# ML estimates for real and hypothetical materials (not calculations)

Crystal, Symmetry, Case, Functional, Remark, Result
hexagonal BaAgP (0001)/palmierite-type Ba3V2O8 (0001) stack, -, -, ML-r²SCAN+rVV10, this method failed a lab check, work of separation 1.0 J/m²
SnAs2O4, Cmm2, -, ML-r²SCAN+rVV10, -, bulk modulus 20 GPa
interface of β-Ga2O3 with β-AlGaO3 (substrate: β-AlGaO3(−201)), -, -, an ML model of a dielectric-dependent hybrid with spin–orbit coupling, this method failed a lab check, electron barrier from the first layer into the second 0.9 eV
1L SnSe/RhTe2, -, -, ML-r²SCAN+rVV10 with HSE06 band edges, this method failed a lab check, electron barrier 1.3 eV
Zr24Si21Sn3GeAu, P4/mmm, -, ML-DFT-r2SCAN, -, bulk modulus 135 GPa
La0.6Be0.4O0.79N0.34/GaN gate stack, -, -, ML-r²SCAN with hybrid band edges, a learned potential made the glass; this method failed a lab check, electron barrier 1.0 eV
non-crystalline 29Al2O3-23.7B2O3-27.5HfO2-19.8WO3 (mol%), -, -, ML-r²SCAN+rVV10, a learned potential made the glass, formation energy -2.9 eV/atom
Ge4Te3Se, R3m, "Ni substituting for Ge (NiGe), growth conditions giving the lowest defect formation energy", ML-r²SCAN+rVV10 with HSE06 band edges, further charges may be stable, formation energy with Fermi level in mid gap 0.5 eV
"trigonal CaMg2N2 (10-11)/rhombohedral Sr2NBr (10-14) stack, lattice match 2", -, -, ML-r²SCAN+rVV10, this method failed a lab check, work of separation 0.8 J/m²
Ta4TeAu2S7, Imm2, (100) slab, ML-DFT-PBEsol, -, work function 5.0 eV
Ba3Sr8Mg16, Pm-3m, -, ML-DFT-r2SCAN, -, estimated band gap 0.0 eV
Cu9Si4Ni3, P31m, -, "ML-r²SCAN, quasi-harmonic to first order", -, mean linear thermal expansion at 300 K by r2SCAN 15 10⁻⁶/K